Surrogate-model predictions for possibly hypothetical materials.

According to ML-r2SCAN, a (111) slab of AgMgCr4Se8 (F-43m) has an E_surf of 0.65 J/m².